Rough figures, taken from calculations and perturbed at random.

Based on approximate HSE06 + SOC, the segregation energy from the bulk for Se for Si in plane 5 (site 8, with 4 Si as neighbours) at a contact of amorphous Ti0.50Si0.50 on Si, wide sample 1 is estimated at -0.5 eV.
Approximate HSE06 (VASP, unrelaxed, k points: 2, spin orbit: False) segregation energy from the bulk for Sb substituting for Si in atomic layer 1 of the interface between amorphous Ti0.50Si0.50 and Si (site 2, coordinated by 2 Ti and 2 Si, sample 10): -1.6 eV.
Q: What is the approximate r²SCAN (Ansatz, unrelaxed, spin orbit: False) segregation energy from the bulk for substitutional In on Ge site 3 of plane 2, with 1 Ge and 3 Si nearest neighbors, in sample 7 of an amorphous Ti0.50(Si,Ge)0.50 contact to Si0.5Ge0.5? A: -0.25 eV.
Approximate HSE06 + SOC segregation energy from the bulk for a-Ti0.33Si0.67/Si interface model 2 with Ga_Si in plane 2 (site 1, 4 Si in the first shell): about -0.13 eV.
